A fitted model's guesses for real and hypothetical materials (not first-principles results):

crystal & space group & method & remark & result \\
\hline
Re solute in Cu at 450 K & - & ML-DFT (r2SCAN) & - & grain-boundary segregation free energy ΔG_seg -0.27 eV \\
Hg0.6875Mg0.3125Te/Hg0.375Cd0.625S0.3125Te0.6875 on CdTe(001) & - & ML-HSE06 + SOC & this method failed a lab check & E_v(Hg0.6875Mg0.3125Te) - E_v(Hg0.375Cd0.625S0.3125Te0.6875) 0.06 eV \\
hexagonal Hf(10-11)/tetragonal AgAlS2(101) & - & ML-r2SCAN+rVV10 with HSE06 band edges & this method failed a lab check & Schottky barrier Φ_n 0.94 eV \\
Cs3TlI4 & I4/mmm & ML-r2SCAN+rVV10 & - & predicted electronic band gap 3.44 eV \\
Al5Co2Sc12Zn5 & P-3m1 & ML-DFT (r2SCAN) & - & plasma frequency 2.30 eV \\
Al0.9375Ga0.0625N/Mg0.125Cd0.25Zn0.625O on GaN(0001) & - & ML-HSE06 + SOC & this method failed a lab check & E_v(Al0.9375Ga0.0625N) - E_v(Mg0.125Cd0.25Zn0.625O) -0.57 eV \\
Zr6Si2P & P-62m & ML-GW (G0W0@HSE06) & - & predicted electronic band gap 0.25 eV \\
cesium monosilicide & C2/c & ML-HSE06 with spin-orbit coupling where it matters, averaged at 300 K, over all directions & - & avg. m_h* at the HSE06 level 2.13 m0 \\
lead molybdate & I41/amd & ML-DFT (r2SCAN) & without LO-TO splitting & highest optical phonon frequency at Γ 919 cm-1 \\
Lu2MnSe4 spinel & - & ML-DFT (r2SCAN) & - & shear elastic modulus 23.1 GPa \\
Mg5Ga4In & P4/mmm & ML-DFT (r2SCAN) & - & E_form -0.12 eV per atom \\
GaLaSb2 & P4/nmm & ML-DFT (r2SCAN) & - & ρ(300 K) 44.7 μΩ·cm \\
Bi2C7Hf3Nb3(10-10) surface & P-3m1 & ML-DFT (r2SCAN) & - & r²SCAN adsorption energy of CH3 -0.17 eV \\
CdN2(100) surface & Pna21 & ML-DFT (r2SCAN) & - & valence band maximum below the vacuum level 4.75 eV \\
CuLiO2Sr & P4122 & ML-DFT (r2SCAN) & without LO-TO splitting & highest optical phonon frequency at Γ 662 cm-1 \\
1L Sb2Te3/Pb(111) interface & - & ML-r2SCAN+rVV10 & - & rigid work of separation 0.45 J m⁻² \\